Output of a DFT surrogate for materials that may not exist.

ML-r²SCAN run on HfZn3 (space group I4/mmm), neutral Hf vacancy, Hf-rich finished: formation enthalpy = 2.23 eV
ML-r²SCAN run on Gd5Ru2O12 (space group C2/m), neutral V_O, under oxygen-rich conditions finished: formation enthalpy = 3.57 eV
ML-r2SCAN+rVV10 run on Ag2ZnSiTe4 (space group I-4), neutral V_Ag, under silver-rich conditions finished: formation enthalpy = 0.31 eV
ML-r²SCAN run on niobyl phosphate (NbO(PO4)) (space group C2/c), neutral V_O, under oxygen-rich conditions finished: formation enthalpy = 4.62 eV
ML-GGA-PBEsol run on DyScW3C5 (space group Cmmm), neutral C vacancy, C-rich finished: formation enthalpy = 0.43 eV
ML-r2SCAN+rVV10 run on Ba2Bi2S5 (space group Pnma), neutral V_S, under sulfur-rich conditions finished: formation enthalpy = 1.95 eV
ML-r²SCAN run on Sc2Mn3Fe3N8 (space group R3m), neutral V_N, under nitrogen-rich conditions finished: formation enthalpy = 0.33 eV
ML-HSE run on NaAlSe2 (space group I-42d), neutral V_Se, under selenium-rich conditions finished: formation enthalpy = 3.56 eV
ML-r2SCAN+rVV10 run on K2BaInAu3 (space group F-43m), neutral V_In, under indium-rich conditions finished: formation enthalpy = 1.20 eV
ML-r²SCAN run on TaCo (space group P4/nmm), neutral V_Co, under cobalt-rich conditions finished: formation enthalpy = 1.84 eV
ML-r2SCAN+U run on MgInCrO4 (space group P4122), neutral O vacancy, O-rich finished: formation enthalpy = 4.84 eV
ML-r²SCAN run on Ti3NiAl2As (space group Fd-3m), neutral As vacancy, As-rich finished: formation enthalpy = 4.05 eV